AlₓGa₁₋ₓSb (x = 0.5)–In₀.₁₂₅Al₀.₄₃₇₅Ga₀.₄₃₇₅Sb heterointerface grown on GaSb(001); ML-HSE06+SOC; predicted second layer's gap 1.1 eV
InₓGa₁₋ₓAs (x = 0.6875)–AlAs₁₋ₓSbₓ (x = 0.0625) heterointerface grown on GaAs₀.₈₇₅Sb₀.₁₂₅(001); ML-HSE06+SOC; predicted second layer's gap 1.8 eV
Si₁₋ₓGeₓ (x = 0.59375)–aluminum antimonide heterointerface grown on GaAs(001); ML-HSE06+SOC; predicted second layer's gap 0.7 eV
Si0.125Ge0.875/Si0.40625Ge0.59375 on Si0.28125Ge0.71875(001); ML-HSE06+SOC; predicted second layer's gap 0.9 eV
In0.0625Ga0.9375As0.625Sb0.375/In0.125Al0.875P on AlP(001); ML-HSE06+SOC; predicted second layer's gap 2.2 eV
InₓAl₁₋ₓAs (x = 0.1875)–InAs₁₋ₓPₓ (x = 0.375) heterointerface grown on AlAs₀.₇₅P₀.₂₅(110); ML-HSE06+SOC; predicted second layer's gap 0.7 eV
germanium–MgS₁₋ₓTeₓ (x = 0.5625) heterointerface grown on ZnTe(001); ML-HSE06+SOC; predicted second layer's gap 2.8 eV
Zn₀.₃₇₅Mg₀.₆₂₅S₀.₁₈₇₅Te₀.₈₁₂₅–In₀.₂₅Ga₀.₇₅As₀.₁₈₇₅Sb₀.₈₁₂₅ heterointerface grown on ZnTe(110); ML-HSE06+SOC; predicted second layer's gap 0.32 eV